Estimated by a model fitted to DFT

formula & case & theory & remark & result \\
\hline
zinc-blende GaAs & interstitial Li adjacent to the Hf_Ga substitutional defect & ML-estimated HSE06 & - & binding energy with the Fermi level at mid-gap -0.26 eV \\
hexagonal GaN & extra F atom between lattice sites immediately neighbouring S occupying one N site & ML-HSE06 & shallow levels aren't counted & ε(+2/0) − E_V 0.26 eV \\
B4 ZnO & beryllium atom at an interstitial site next to an iron interstitial & ML-estimated HSE06 & - & defect-pair binding energy for Be_i(+2) + Fe_i(+2) → Be_i–Fe_i(+4) -1.46 eV \\
sinoite (Si2N2O) & In on Si's site next to interstitial Cl & ML-HSE06 & - & energy lowering upon pairing, In_Si(-1) + Cl_i(-1) → In_Si–Cl_i(-2) -0.12 eV \\